Machine-learning estimates, not calculations

formula, method, remark, work of separation [J/m^2]
Fe(100)/TlInSe2(110), ML-predicted r²SCAN+rVV10, this method failed a lab check: work of separation, 1.82
Ta2C(0001)/Zr5Al3C(10-10), ML-predicted r²SCAN+rVV10, -, 4.35
Au(111)/K2Se3(100), ML-predicted r²SCAN+rVV10, this method failed a lab check: work of separation, 0.84
RuO2(100)/NbC(100), ML-predicted r²SCAN+rVV10, -, 1.64